Properties predicted by machine learning (not calculations)

At the ML-r²SCAN+rVV10 level, Ge5P12Se5 (space group Pm) (at 300 K) shows a lattice thermal conductivity (kL) of 3.61 W/m·K.

At the ML-r2SCAN level, K2Cu4S3 (space group C2/m) shows a r2SCAN Eg w/o SOC of 0.20 eV.

According to ML-r2SCAN, Au5Cu3Ga2In6S16 (space group No. 15) has a rate of change of the band gap with pressure of 46 meV/GPa.

According to ML-r2SCAN, Au2BaZn9 (space group No. 191) has a lowest plasma frequency ωp of 4.35 eV.

According to ML-r²SCAN+U, Co2CsNa7O6 (space group No. 58) has a rate of change of the band gap with pressure of 62 meV/GPa.

At the ML-r2SCAN level, Fr4KLi3O12Pb4 (space group No. 11) shows an elastic constant C12 of 37 GPa.

At the ML-DD-RSH-CAM level, a Pt monovacancy (V_Pt) in AgPt2S3 (space group No. 164) (remark: further charges may be stable) shows an acceptor level (0/1−) below Ec of 0.62 eV.

At the ML-r2SCAN level, Ca3MgTiWO9 (space group P63mc) shows a mean energy of the longitudinal polar phonons of 68.9 meV.